Estimated by a model fitted to DFT

| compound | symmetry | system | functional | result |
|---|---|---|---|---|
| GaN (gallium nitride) | - | beryllium at the gallium position next to iron at an interstitial site | surrogate HSE06 | complex binding energy for Fermi energy at the valence band edge (energy cost of separating the pair) 1.86 eV |
| zinc-blende Si₀.₅Ge₀.₅ | F4̄3m, cubic | gallium at the silicon position next to ruthenium at the silicon position, an ordered alloy | ML-HSE06 | complex binding energy for Fermi energy at mid-gap (energy cost of separating the pair) 0.3 eV |
| AlN (aluminum nitride) | - | magnesium at the aluminum position next to lithium at an interstitial site | surrogate HSE06 | complex binding energy for Mg_{Al}′ + Liᵢ• → (Mg_{Al}–Liᵢ)× (energy cost of separating the pair) 0.81 eV |
| rutile titanium dioxide | P4₂/mnm, tetragonal | strontium at the titanium position next to a vacancy on the oxygen sublattice | surrogate HSE06 | complex binding energy for Fermi level at the host's own trapped hole's level (energy cost of separating the pair) 0.66 eV |
| monoclinic zirconia | P2₁/c, monoclinic | arsenic at the oxygen position next to chlorine at an interstitial site | ML-predicted HSE06 | complex binding energy for As_{O}′ + Clᵢ′ → (As_{O}–Clᵢ)′′ (energy cost of separating the pair) 0.3 eV |
| monoclinic hafnium oxide | - | niobium at the hafnium position next to niobium at the hafnium position | ML-estimated HSE06 | complex binding energy for Nb_{Hf}× + Nb_{Hf}• → (Nb_{Hf}–Nb_{Hf})• (energy cost of separating the pair) 0.11 eV |
| GaAs (gallium arsenide) | - | boron at the gallium position next to chlorine at the arsenic position | estimated HSE06 | complex binding energy for B_{Ga}× + Cl_{As}•• → (B_{Ga}–Cl_{As})•• (energy cost of separating the pair) 0.05 eV |
| hexagonal boron nitride | - | vacancy on the nitrogen sublattice next to manganese at an interstitial site | surrogate HSE06 | complex binding energy for V_{N}• + Mnᵢ• → (V_{N}–Mnᵢ)•• (energy cost of separating the pair) 1.21 eV |
| GaP (gallium phosphide) | - | carbon at the gallium position next to fluorine at the phosphorus position | estimated HSE06 | complex binding energy for Fermi energy at the valence band edge (energy cost of separating the pair) 0.6 eV |
| ZnSe (zinc selenide) | - | calcium at the zinc position next to cobalt at an interstitial site | estimated HSE06 | complex binding energy for Fermi energy at the valence band edge (energy cost of separating the pair) 0.15 eV |
| cubic diamond (carbon) | - | cobalt at an interstitial site next to iron at an interstitial site | ML-estimated HSE06 | complex binding energy for Fermi energy at the conduction band edge (energy cost of separating the pair) 1.8 eV |
| sinoite (disilicon dinitride oxide) | - | antisite nitrogen on the oxygen sublattice next to tin at the silicon position | surrogate HSE06 | complex binding energy for N_{O}× + Sn_{Si}× → (N_{O}–Sn_{Si})× (energy cost of separating the pair) 0.18 eV |